Estimated by a model fitted to DFT

{"compound": "R-3m NaInSe2(01-12) on R-3m RbNdO2(10-14)", "method": "estimated r²SCAN+rVV10", "work of separation [J/m²]": 0.54}
{"compound": "orthorhombic CuSe2(010) deposited on cubic Laves phase LuIr2(110)", "method": "estimated r²SCAN+rVV10", "work of separation [J/m²]": 2.99}
{"compound": "tetragonal MoB(001) deposited on tetragonal Nb4N5(001)", "method": "estimated r²SCAN+rVV10", "work of separation [J/m²]": 3.65}
{"compound": "Pa-3 PdSb2(111) on Im-3m Ta(111)", "method": "estimated r²SCAN+rVV10", "work of separation [J/m²]": 4.25}
{"compound": "orthorhombic RuB2(110) deposited on MAX-phase Ti2GaN(0001)", "method": "estimated r²SCAN+rVV10", "work of separation [J/m²]": 5.92}
{"compound": "P-6m2 NbN(10-10) on P-62m SrAs(10-10)", "method": "estimated r²SCAN+rVV10", "remark": "this method failed a lab check: work of separation", "work of separation [J/m²]": 1.33}
{"compound": "rhombohedral HgIn(10-14) deposited on orthorhombic Ag2GeS3(100)", "method": "estimated r²SCAN+rVV10", "remark": "this method failed a lab check: work of separation", "work of separation [J/m²]": 0.65}
{"compound": "CsCl-type ErMg(110) deposited on orthorhombic Ba2ZnSb2(011)", "method": "estimated r²SCAN+rVV10", "remark": "this method failed a lab check: work of separation", "work of separation [J/m²]": 1.34}
{"compound": "tetragonal SnO2(110) deposited on cubic LiBr(110)", "method": "estimated r²SCAN+rVV10", "work of separation [J/m²]": 0.86}
{"compound": "hexagonal PbI2(0001) [4H polytype] deposited on cubic GaAs(110)", "method": "estimated r²SCAN+rVV10", "work of separation [J/m²]": 0.2}
{"compound": "Fm-3m Rh(100) on I4/mcm TiSb2(101)", "method": "estimated r²SCAN+rVV10", "work of separation [J/m²]": 4.07}
{"compound": "P63/mmc Mg(0001) on P4/nmm LaOF(100)", "method": "estimated r²SCAN+rVV10", "remark": "this method failed a lab check: work of separation", "work of separation [J/m²]": 0.73}